Rough figures, taken from calculations and perturbed at random

1. CaF2 (space group Fm-3m), O on F's site next to interstitial H: approximate HSE06 E_b (positive = bound) for Fermi level at the conduction band minimum -0.61 eV
2. polar orthorhombic hafnium oxide, interstitial aluminum diffusion, singly positive: approximate r2SCAN [0 0 1] migration barrier 2.28 eV